Estimated by a model fitted to DFT

Crystal, Symmetry, System, Method, Result
alpha-germanium, -, In_Ge-Si_Ge complex, surrogate HSE06, binding energy (positive if they attract) (Fermi level at mid-gap) 0 eV
beta-gallia, -, B_Ga-Sb_Ga complex, ML-HSE06, binding energy (positive if they attract) (B_Ga(0) + Sb_Ga(0) → B_Ga–Sb_Ga(0)) 0.49 eV
theta-aluminium oxide, -, C_O-Ga_Al complex, ML-estimated HSE06, binding energy (positive if they attract) (between neutral defects) 0.15 eV
low quartz (silicon dioxide), -, S_O-Te_O complex, ML-HSE06, binding energy (positive if they attract) (Fermi level at the conduction band's bottom) 0.69 eV
m-hafnium dioxide, -, As_Hf-Sc_Hf complex, ML-estimated HSE06, binding energy (positive if they attract) (between neutral defects) 3.31 eV
4H-carborundum, "P63mc, #186", Mg_Si-Pt_C complex, estimated HSE06, binding energy (positive if they attract) (Mg_Si(+1) + Pt_C(+2) → Mg_Si–Pt_C(+3)) 3.14 eV
baddeleyite (zirconium oxide), -, Cl_O-S_O complex, estimated HSE06, binding energy (positive if they attract) (Fermi level at the host's own trapped hole's level) -1.02 eV
β-trisilicon tetranitride, "P63/m, #176", Cd_Si-P_Si complex, surrogate HSE06, binding energy (positive if they attract) (Cd_Si(-1) + P_Si(+1) → Cd_Si–P_Si(0)) 1.03 eV